compound & symmetry & functional & result \\
\hline
Ti3In9Co7Ir & Im-3m & ML-r2SCAN, quasi-harmonic to first order & mean linear thermal expansion at 300 K by r2SCAN 13 10⁻⁶/K \\
Cu$_{2}$RhCa$_{6}$ & No. 14 & ML-r2SCAN, quasi-harmonic to first order & mean linear thermal expansion at 300 K by r2SCAN 16 10⁻⁶/K \\
Hf$_{2}$ScGe$_{2}$ & No. 127 & ML-r2SCAN & mean linear thermal expansion at 300 K 9 ppm/K \\
TiZrGe$_{2}$ & No. 31 & ML-r2SCAN, quasi-harmonic to first order & mean linear thermal expansion at 300 K by r2SCAN 10 10⁻⁶/K \\
UScO$_{4}$ & No. 14 & ML-r2SCAN & mean linear thermal expansion at 300 K 5 ppm/K \\
Sn$_{3}$ZrO$_{8}$ & No. 71 & ML-r2SCAN, quasi-harmonic to first order & mean linear thermal expansion at 300 K by r2SCAN 3 10⁻⁶/K \\
AgYO$_{2}$ & No. 166 & ML-r2SCAN, quasi-harmonic to first order & mean linear thermal expansion at 300 K by r2SCAN 3 10⁻⁶/K \\
Al$_{3}$Si$_{13}$ & No. 1 & ML-r2SCAN, quasi-harmonic to first order & mean linear thermal expansion at 300 K by r2SCAN 4 10⁻⁶/K \\